Machine-learning estimates, not calculations

Cmcm V2B3(010)/Cc Ga2Se3(010) interface by estimated r²SCAN+rVV10 (remark: this method failed a lab check: work of separation) => work per unit area to separate the interface into two free surfaces 2.2 J/m^2
Bi(0001) on GeO2(101) (rutile structure) by estimated r²SCAN+rVV10 (remark: this method failed a lab check: a work of adhesion's change between two substrates) => reversible work per unit area to separate the interface into two free surfaces 0.48 J/m^2
R-3m SrCN2(01-12)/F-43m ScPdSb(110) interface by estimated r²SCAN+rVV10 => work per unit area to separate the interface into two free surfaces 1.02 J/m^2
Pm-3m FeCo(110)/Pm-3m Mg3NF3(100) interface by estimated r²SCAN+rVV10 (remark: this method failed a lab check: work of separation) => work per unit area to separate the interface into two free surfaces 1.34 J/m^2
Fm-3m Ag(100)/P4/nmm PrOBr(001) interface by estimated r²SCAN+rVV10 (remark: this method failed a lab check: work of separation) => work per unit area to separate the interface into two free surfaces 0.42 J/m^2
Cmc21 Ag5SbS4(110)/P63/mmc Li3P(10-10) interface by estimated r²SCAN+rVV10 => work per unit area to separate the interface into two free surfaces 0.56 J/m^2
Pbcn Mo2C(101)/P-3m1 TiSe2(0001) interface by estimated r²SCAN+rVV10 => work per unit area to separate the interface into two free surfaces 2.02 J/m^2
Fm-3m Pd(111)/R-3 CaMgC2O6(10-11) interface by estimated r²SCAN+rVV10 (remark: this method failed a lab check: work of separation) => work per unit area to separate the interface into two free surfaces 0.59 J/m^2
R-3 CaPtF6(01-12)/Pm-3m ScF3(110) interface by estimated r²SCAN+rVV10 => work per unit area to separate the interface into two free surfaces 0.9 J/m^2
P-6m2 NbN(10-10)/P3121 GeO2(10-10) interface by estimated r²SCAN+rVV10 (remark: this method failed a lab check: work of separation) => work per unit area to separate the interface into two free surfaces 1.9 J/m^2
Y(0001) on KBr(110) (rock salt structure) by estimated r²SCAN+rVV10 (remark: this method failed a lab check: a work of adhesion's change between two substrates) => reversible work per unit area to separate the interface into two free surfaces 0.59 J/m^2
Fd-3m LiZn(100)/Pnma NiSi(111) interface by estimated r²SCAN+rVV10 => work per unit area to separate the interface into two free surfaces 2.63 J/m^2
Pm-3m TiIr3(100)/R-3m B6O(10-11) interface by estimated r²SCAN+rVV10 (remark: this method failed a lab check: work of separation) => work per unit area to separate the interface into two free surfaces 4.11 J/m^2
Pbcn Rh2O3(010)/F-43m NbRuSb(110) interface by estimated r²SCAN+rVV10 => work per unit area to separate the interface into two free surfaces 3.19 J/m^2
P6/mmm AlB2(10-11)/Pm-3m TbHg(100) interface by estimated r²SCAN+rVV10 => work per unit area to separate the interface into two free surfaces 2.85 J/m^2
Fm-3m Ni(111) on Pm-3m PrCd(100) by estimated r²SCAN+rVV10 => work per unit area to separate the interface into two free surfaces 3.47 J/m^2